film of tetragonal TiAl (101) on tetragonal ZnSb2O6 (100); ML-r2SCAN+rVV10 with HSE06 band edges (remark: this method failed a lab check); Schottky barrier Φn: -0.62 eV
film of cubic ZrN (100) on tetragonal HgCdTe2 (001) [zincblende (100)]; ML-r2SCAN+rVV10 with HSE06 band edges (remark: this method failed a lab check); Schottky barrier Φn: -0.36 eV
film of tetragonal InBi (001) on tetragonal Ba4As2O (110); ML-r2SCAN+rVV10 with HSE06 band edges (remark: this method failed a lab check); Schottky barrier Φn: 1.01 eV
film of cubic LiTl (110) on orthorhombic YF3 (010); ML-r2SCAN+rVV10 with HSE06 band edges (remark: this method failed a lab check); Schottky barrier Φn: 2.67 eV
I4/mmm TiAl3(112) on Fm-3m Na2Se(111); ML-r2SCAN+rVV10 with HSE06 band edges (remark: this method failed a lab check); Schottky barrier Φn: 0.69 eV
film of cubic Al (100) on cubic BaO (100); ML-r2SCAN+rVV10 with HSE06 band edges (remark: this method failed a lab check); Schottky barrier Φn: 0.41 eV
film of rhombohedral Bi (0001) on cubic ZnS (110), fit 2; ML-r2SCAN+rVV10 with HSE06 band edges (remark: this method failed a lab check); Schottky barrier Φn: 1.33 eV
film of cubic Au (100) on trigonal SrGeTeO6 (11-20); ML-r2SCAN+rVV10 with HSE06 band edges (remark: this method failed a lab check); Schottky barrier Φn: 2.12 eV
film of cubic ThN (100) on cubic HoN (100); ML-r2SCAN+rVV10 with HSE06 band edges (remark: this method failed a lab check; 4f levels left out); Schottky barrier Φn: -0.31 eV
Cmc21 MoP2(010) on F-43m ZnS(110), fit 3; ML-r2SCAN+rVV10 with HSE06 band edges (remark: this method failed a lab check); Schottky barrier Φn: 1.49 eV
film of hexagonal Lu (0001) on tetragonal La2Pd2O5 (110); ML-r2SCAN+rVV10 with HSE06 band edges (remark: this method failed a lab check); Schottky barrier Φn: 0.76 eV
film of cubic Na (110) on monoclinic LaVO4 (010), fit 3; ML-r2SCAN+rVV10 with HSE06 band edges (remark: this method failed a lab check); Schottky barrier Φn: 0.49 eV
film of cubic K (110) on tetragonal HfO2 (100), fit 3; ML-r2SCAN+rVV10 with HSE06 band edges (remark: this method failed a lab check); Schottky barrier Φn: 1.42 eV
film of cubic Ti3InN (110) on cubic RbGeI3 (110); ML-r2SCAN+rVV10 with HSE06 band edges (remark: this method failed a lab check); Schottky barrier Φn: 0.58 eV
film of tetragonal TiAl (110) on monoclinic Ba3As14 (001); ML-r2SCAN+rVV10 with HSE06 band edges (remark: this method failed a lab check); Schottky barrier Φn: 0.83 eV
film of cubic Ra (110) on triclinic HfZrO4 (110) [baddeleyite (110)], fit 3; ML-r2SCAN+rVV10 with HSE06 band edges (remark: this method failed a lab check); Schottky barrier Φn: 0.68 eV
film of cubic Cu (111) on tetragonal Cu2ZnSiTe4 (001); ML-r2SCAN+rVV10 with HSE06 band edges (remark: this method failed a lab check); Schottky barrier Φn: 0.37 eV
film of monoclinic TaAs2 (20-1) on rhombohedral CaPtF6 (01-12); ML-r2SCAN+rVV10 with HSE06 band edges (remark: this method failed a lab check); Schottky barrier Φn: 1.00 eV
P63/mmc Ru(10-10) on I213 Hg3S2Cl2(100); ML-r2SCAN+rVV10 with HSE06 band edges (remark: this method failed a lab check); Schottky barrier Φn: 0.77 eV
film of cubic YRh2 (100) on monoclinic ZrO2 (11-1); ML-r2SCAN+rVV10 with HSE06 band edges (remark: this method failed a lab check); Schottky barrier Φn: 1.22 eV
film of cubic Ag (111) on cubic Ag2O (110); ML-r2SCAN+rVV10 with HSE06 band edges (remark: this method failed a lab check); Schottky barrier Φn: 0.25 eV
film of tetragonal FeNi (100) on cubic CaS (100); ML-r2SCAN+rVV10 with HSE06 band edges (remark: this method failed a lab check); Schottky barrier Φn: 0.71 eV
film of cubic TaN (100) on tetragonal ThSiO4 (110); ML-r2SCAN+rVV10 with HSE06 band edges (remark: this method failed a lab check); Schottky barrier Φn: 1.54 eV
film of monoclinic Co2Al9 (001) on orthorhombic Rb2PtS2 (011); ML-r2SCAN+rVV10 with HSE06 band edges (remark: this method failed a lab check); Schottky barrier Φn: 0.53 eV
film of cubic TbHg (111) on trigonal GeO2 (10-10), fit 2; ML-r2SCAN+rVV10 with HSE06 band edges (remark: this method failed a lab check; 4f levels left out); Schottky barrier Φn: 0.61 eV
film of hexagonal AuSn (10-10) on rhombohedral Bi2Te2Se (0001); ML-r2SCAN+rVV10 with HSE06 band edges (remark: this method failed a lab check); Schottky barrier Φn: -0.78 eV
Pm-3m FeNi3(100) on Fm-3m ScN(100); ML-r2SCAN+rVV10 with HSE06 band edges (remark: this method failed a lab check); Schottky barrier Φn: 0.04 eV
film of cubic RuAl (100) on tetragonal WO3 (001); ML-r2SCAN+rVV10 with HSE06 band edges (remark: this method failed a lab check); Schottky barrier Φn: -0.69 eV
film of hexagonal Tl (10-11) on cubic PbF2 (111); ML-r2SCAN+rVV10 with HSE06 band edges (remark: this method failed a lab check); Schottky barrier Φn: 1.49 eV
P-6m2 MoP(0001) on P-1 In4Sn3O12(001); ML-r2SCAN+rVV10 with HSE06 band edges (remark: this method failed a lab check); Schottky barrier Φn: -0.49 eV
film of hexagonal SrAg5 (0001) on rhombohedral Sb2Te3 (0001); ML-r2SCAN+rVV10 with HSE06 band edges (remark: this method failed a lab check); Schottky barrier Φn: -0.30 eV
film of cubic Ni3Si (110) on rhombohedral BaTiF6 (11-20); ML-r2SCAN+rVV10 with HSE06 band edges (remark: this method failed a lab check); Schottky barrier Φn: 0.54 eV